crystal; space group; theory; result
Am2 Bi3 Cs2 In1 Te8; P1, triclinic; ML-r²SCAN+rVV10; rms Fermi velocity 1.35 ×10⁵ m/s
KMnO4 (potassium permanganate); Pnma, orthorhombic; ML-r²SCAN + SOC; r2SCAN gap with the coupling 2.16 eV